Estimates for ideal, clean interfaces

## Fd-3m LaNi2(110) on Pnma SrH2(100)
surrogate r2SCAN+rVV10 results
remark: this method failed a lab check: work of separation
work of separation: 1.55 J/m²

## W₂B(101)/TaO₂(110)
surrogate r2SCAN+rVV10 results
work of separation: 2.55 J/m²